Estimated by a model fitted to DFT

Calculations on the W–vacancy pair moving on the Zn sublattice in zinc-blende ZnTe (charge state -2) with ML-predicted r2SCAN yield a migration barrier of 1.67 eV.
With surrogate HSE06, we obtain for the Ti–vacancy pair moving on the C sublattice in 4H-SiC (charge state 0) a migration barrier of 4.95 eV.
With ML-r2SCAN, we obtain for interstitial Te diffusion in monoclinic HfO₂ (charge state -2) a migration barrier of 1.87 eV.